At the ML-r²SCAN+rVV10 level, In2AlTe3 (No. 12) shows a hole mass of 0.69 m_e.
At the ML-r²SCAN+U level, ZrMnNiF10 (Cmme) shows a hole mass of 5.1 m_e.
According to ML-r²SCAN+rVV10, Cs4Bi2O5 (No. 63) has a hole mass of 6.0 m_e.
According to ML-r²SCAN+rVV10, C12H16CrN2O8 (P1) has a hole mass of 22.5 m_e.
At the ML-r2SCAN level, Ag2InAlO4 (No. 7) shows a hole mass of 4.8 m_e.
According to ML-r²SCAN+rVV10, LiC5NH3I4 (No. 2) has a hole mass of 2.02 m_e.
At the ML-r²SCAN+U level, Ba4Ta2V2Se9O3 (No. 11) shows a hole mass of 5.2 m_e.
According to ML-r2SCAN, Ba6V3AsO16 (R3c) has a hole mass of 11.6 m_e.
According to ML-r2SCAN, K3RuH7 (No. 42) has a hole mass of 30.9 m_e.
According to ML-r2SCAN, Si2O(PO4)2 (Cmce) has a hole mass of 3.3 m_e.
According to ML-r2SCAN, NaSb(SO4)2 (No. 11) has a hole mass of 3.5 m_e.
At the ML-r²SCAN+rVV10 level, ZnSnSiO5 (Pcca) shows a hole mass of 3.7 m_e.
At the ML-r²SCAN+U+rVV10 level, K2TiWBr4Cl5 (P-1) shows a hole mass of 5.1 m_e.
According to ML-r²SCAN+U+rVV10, K2MnZnCu4Br6Cl6 (No. 14) has a hole mass of 8.7 m_e.
According to ML-r²SCAN+rVV10, Pr3IrTe4 (Cc) has a hole mass of 0.81 m_e.
At the ML-r²SCAN+U level, FePdTaO6 (No. 102) shows a hole mass of 2.81 m_e.
At the ML-r²SCAN+rVV10 level, LiCd2InSe2S2 (Pmc21) shows a hole mass of 0.95 m_e.
At the ML-r²SCAN+rVV10 level, Ag3TaS4 (No. 215) shows a hole mass of 0.88 m_e.
At the ML-r²SCAN+rVV10 level, Pb2MgS3 (No. 123) shows a hole mass of 0.221 m_e.
According to ML-r²SCAN+rVV10, (H3O)F·H2O (No. 14) has a hole mass of 11.1 m_e.
According to ML-r2SCAN, BaGd2O4 (Fd-3m) has a hole mass of 2.40 m_e.
According to ML-r²SCAN+rVV10, H4C10SBr5NO2 (No. 2) has a hole mass of 5.3 m_e.
According to ML-r²SCAN+U, Ni2MnGeO6 (No. 33) has a hole mass of 6.5 m_e.
According to ML-r²SCAN+rVV10, C7H8ClNOZn (No. 19) has a hole mass of 6.8 m_e.
At the ML-r2SCAN level, Zn2AlSb(OH)12 (No. 38) shows a hole mass of 5.2 m_e.
At the ML-r2SCAN level, CsSrBO3 (No. 194) shows a hole mass of 2.79 m_e.
At the ML-r²SCAN+rVV10 level, Rb3Y2AcSe6 (No. 12) shows a hole mass of 0.93 m_e.
According to ML-r2SCAN, RbAsP2O7 (P-1) has a hole mass of 8.3 m_e.
At the ML-r²SCAN+U level, K2W(AsO4)2 (P21/c) shows a hole mass of 9.9 m_e.
At the ML-r²SCAN+U+rVV10 level, VCl2F2 (No. 13) shows a hole mass of 4.5 m_e.
According to ML-r²SCAN+rVV10, Rb2ReI4Br2 (C2/m) has a hole mass of 1.26 m_e.
At the ML-r²SCAN+rVV10 level, AsOI (No. 5) shows a hole mass of 0.97 m_e.